Estimates for ideal, clean interfaces

Compound	Method	Interfacial work of separation [J/m^2]
Fm-3m LaMg3(100) on P4/nmm ZrSiS(001)	ML-r2SCAN+rVV10	1.31